{"formula": "amorphous Al80Sr15Ti5 oxide", "xc": "an ML model of a learned potential", "density (d) [g cm⁻³]": 3.2}
{"formula": "In0.4375Al0.5Ga0.0625As/In0.1875Al0.5Ga0.3125As, coherently strained to (001)-oriented GaAs", "xc": "ML-HSE06 + spin-orbit coupling", "remark": "this method failed a lab check", "electron barrier from In0.4375Al0.5Ga0.0625As into In0.1875Al0.5Ga0.3125As [eV]": 0.2}